The numbers that follow are not calculations or measurements: all are machine-learned estimates of what the specified method would give. Some random noise has been added.

With exchange and correlation described by ML-estimated DFT (r2SCAN), the work of adhesion (energy per area to part the interface into relaxed surfaces, leaving the impurity where the energy is lower) for the Cr(110)-on-VN(110) (rock salt type) interface carrying P at a coverage of 1/4 ML (remark: not checked against measurements) is 1.96 J/m².
Based on ML-estimated hybrid DFT (HSE06), the binding energy Eb (energy cost of separating the pair) for neutral pair from neutral constituents for the (Re_Ge–O_i) defect complex in α-germanium is estimated at 0.6 eV.
If you need the binding energy (positive if they attract) (between neutral defects) for As on F's site next to Br on F's site in CaF2 (Fm-3m), ML-estimated hybrid DFT (HSE06) gives 0.2 eV.
ML-estimated DFT (r2SCAN) | the ZrGe2/SiGe(001) heterointerface hosting Sb on the Si sublattice (remark: an idealized interface) | interface segregation energy (referenced to the dopant inside the semiconductor, negative if the best interface site attracts it) | -0.6 eV
According to ML-estimated hybrid DFT (HSE06), the binding energy (> 0 is attractive) for neutral pair from neutral constituents for fluorine at an interstitial site neighboring carbon at an interstitial site in zircon-type HfSiO4 equals about 3.3 eV.
The ML-estimated DFT (r2SCAN) result for the energy of segregation (dopant at the optimal interface site minus dopant in the semiconductor) of the a-Y0.9Hf0.1O1.55/SiGe3(001) interface with one As atom in place of a host Si atom (remark: an idealized interface; a learned potential made the glass) is about -0.3 eV.
According to ML-estimated hybrid DFT (HSE06), the binding energy Eb for neutral pair from neutral constituents (positive means attraction) for a defect pair of a carbon monovacancy and a cadmium-for-silicon substitution in 4H-SiC equals about 4.89 eV.
Within ML-estimated hybrid DFT (HSE06), the complex binding energy for neutral pair from neutral constituents (positive = bound) for a Pd$_{i}$-W$_{B}$ pair in h-BN (P6$_{3}$/mmc, No. 194) comes to 1.54 eV.
We consider the Zr3In/Si(001) heterointerface hosting a single S interstitial (remark: an idealized interface), for which the ML-estimated DFT (r2SCAN) interfacial segregation energy (energy at the preferred interface site, taking the semiconductor interior as zero) is -3.61 eV.
The predicted minimum segregation energy (interface minus semiconductor interior, at the most favourable site) for the C-on-Ge substitution at the interface of Ge(110) with an overlayer of NbSi2 (remark: an idealized interface), using ML-estimated DFT (r2SCAN), is -1.1 eV.
Applied to the dopant-decorated vacancy Ga3BV in diamond cubic Si, ML-estimated hybrid DFT (HSE06) gives the total binding energy (fully separated minus clustered, neutral charge states throughout) as 4.2 eV.
The relaxed adhesion energy (work per area to split the interface, minimized over which surface keeps the impurity) for the Au(001)/B-terminated NbB2(0001) (aluminium diboride type) stack with 10.0 atoms/nm² of H between the layers (remark: not checked against measurements), according to ML-estimated DFT (r2SCAN), is about 0.5 J/m².
Density functional theory with ML-estimated hybrid DFT (HSE06) puts the total cluster binding energy for a vacancy whose nearest neighbours include three C in diamond-cubic Ge (Fd-3m) (remark: all defects neutral) at 0.41 eV.
For the Ni(111)-on-Ta-terminated TaN(0001) (tungsten carbide structure) interface carrying 12.0 F atoms per square nanometre (remark: this method has passed no lab check, and failed one on pairs that react), the ML-estimated r2SCAN+rVV10 relaxed film-substrate work of separation is 0.4 J/m².
Turning to Si-I containing Zr at an interstitial site attached to a vacancy with four Ge on neighbouring lattice sites (remark: all defects neutral), the ML-estimated hybrid DFT (HSE06) interstitial trapping energy amounts to 2.7 eV.
Based on ML-estimated DFT (r2SCAN), the interface segregation energy for an extra Ti atom between lattice sites at the interface that Ge(001) forms with Nb3Au2 (remark: an idealized interface) is estimated at about -2.3 eV.
